Neither calculated nor measured, every value below is a machine-learned model's estimate of what the named method would find. Some random noise has been added.

Note on barium(110) on TaN-terminated ditantalum nitride (10-11) (ε-Fe2N type) with 7.1 atoms of B per square nanometre trapped beneath the film (remark: this method has passed no lab check, and failed one on pairs that react): relaxed separation work (lower of the values for leaving the impurity on the film or on the substrate) with ML-predicted r2SCAN+rVV10 is 2.12 J/m^2.
System: zinc(0001) deposited over 1.3e15 C atoms per square centimetre on hafnium monosilicide (111) (FeB type) (remark: not checked against measurements); functional: ML-predicted r2SCAN; relaxed separation work: about 0.8 J/m^2.
ML-predicted r2SCAN | the interface between nickel monoaluminide (110) and cobalt disilicide (111) (fluorite type) containing 9.2 atoms of Cl per square nanometre (remark: not checked against measurements) | work of separation | 0.2 J/m^2
When a film of iron(110) on BaO-terminated barium titanate (001) (cubic perovskite type) with 6.3 S atoms per square nanometre at the interface (remark: this method failed a lab check: a work of adhesion's change between two substrates) is treated with ML-predicted r2SCAN+rVV10, the interfacial work of separation is 0.5 J/m^2.
When the platinum(111)/calcium fluoride (111) (fluorite type) stack with 1.3e15 atoms/cm² of F between the layers (remark: not checked against measurements) is treated with ML-predicted r2SCAN, the relaxed work of separation (cost per unit area of detaching the film, with the impurity on the more favourable face) is 0.3 J/m^2.
ML-predicted r2SCAN+rVV10 predicts the relaxed work of adhesion for indium(101) on ruthenium dioxide (110) (rutile type) with 4.1 O atoms per square nanometre between them (remark: this method has passed no lab check, and failed one on pairs that react) to be 2.3 J/m^2.
For the chromium(110)/yttrium monosilicide (111) (CrB type) junction incorporating 9.6 atoms of C per square nanometre (remark: this method has passed no lab check, and failed one on pairs that react), the work of adhesion (energy per area to part the interface into relaxed surfaces, leaving the impurity where the energy is lower) at the ML-predicted r2SCAN+rVV10 level of theory is about 2.56 J/m^2.
Based on ML-predicted r2SCAN+rVV10, the relaxed work of adhesion for the chromium(110)/vanadium carbide (001) (rock salt type) boundary decorated with 10.4 atoms of P per square nanometre (remark: this method has passed no lab check, and failed one on pairs that react) is estimated at 0.8 J/m^2.
With the ML-predicted r2SCAN+rVV10 functional, the relaxed work of adhesion for copper(111) on dinickel silicide (210) (Co2Si type) with an amount of C equivalent to 0.82 ML where the two meet (remark: this method has passed no lab check, and failed one on pairs that react) works out to 1.79 J/m^2.
Note on lead(111) on Ti-terminated Ti2AlC(0001) (211 MAX type) with O at a coverage of 1.29 ML where the two meet (remark: this method has passed no lab check, and failed one on pairs that react): relaxed interfacial work of separation with ML-predicted r2SCAN+rVV10 is 0.89 J/m^2.
With ML-predicted r2SCAN, the impurity-modified work of separation for molybdenum(110) bonded to zirconium nitride (110) (rock salt type) with 11.3 atoms of F per square nanometre in between (remark: not checked against measurements) is 0.2 J/m^2.
For gallium(010)/magnesium fluoride (100) (rutile type) with 7.1 atoms/nm² of Mg between film and substrate (remark: this method failed a lab check: a work of adhesion's change between two substrates), the relaxed work of separation at the ML-predicted r2SCAN+rVV10 level of theory is 0.93 J/m^2.
For bismuth(0001) on thorium dioxide (111) (fluorite type) with 2.00 ML of Ti where the two meet (remark: not checked against measurements), the work of adhesion (energy per area to part the interface into relaxed surfaces, leaving the impurity where the energy is lower) expected from ML-predicted r2SCAN is 0.9 J/m^2.
